Rough figures, taken from calculations and perturbed at random.

Approximate r2SCAN predicts the metastable transition level ε(+/0) measured from the VBM for a sulfur–vacancy defect pair (SP–VP) in 3C-gallium phosphide (remark: the host may rearrange around S_P–v_P(0); S_P–v_P can rearrange into a lower defect) to be 0.73 eV.
Note that the approximate HSE06 metastable transition level ε(+/0) measured from the VBM for a zirconium–zirconium defect pair (ZrY–ZrY) in C-type yttria is 5.0 eV.
In the approximate HSE06 description of sulfur incorporated on the oxygen sublattice (SO) in β-gallium(III) oxide (C2/m), the metastable transition level ε(+/0) measured from the VBM is 0.51 eV.
For reference, the approximate r2SCAN metastable transition level ε(-/2-) measured from the VBM for a fluorine–nitrogen defect pair (FO–NO) in alpha-quartz silica (P3221) is 5.6 eV.
Property: metastable transition level ε(3+/2+) measured from the VBM; system: a carbon–hafnium defect pair (CO–HfIn) in bixbyite indium(III) oxide (remark: C_O–Hf_In(+2) has rearranged away from the named sites); approximate HSE06 value: 1.1 eV.
For the metastable transition level ε(-/2-) measured from the VBM of a titanium–oxygen defect pair (Ti_Zr–O_i) in monoclinic zirconium dioxide, approximate r2SCAN yields about 1.37 eV.
The entry for a fluorine–sulfur defect pair (FO–SO) in monoclinic gallium(III) oxide (remark: the host may rearrange around F_O–S_O(+5); F_O–S_O(+5) may not be converged) records the approximate r2SCAN metastable transition level ε(5+/4+) measured from the VBM as about -0.05 eV.
Modelling a carbon–fluorine defect pair (CO–FO) in baddeleyite-type hafnia (remark: C_O–F_O(+5) may not be converged) with approximate r2SCAN, one finds that the metastable transition level ε(6+/5+) measured from the VBM is about 1.06 eV.
The predicted metastable transition level ε(+/0) measured from the VBM for a hafnium–silicon defect pair (HfAl–SiAl) in theta-aluminum oxide (C2/m), using approximate HSE06, is 4.56 eV.
For an oxygen–zinc defect pair (OP–ZnGa) in zinc blende gallium phosphide, we find the approximate HSE06 metastable transition level ε(0/-) measured from the VBM to be 2.24 eV.
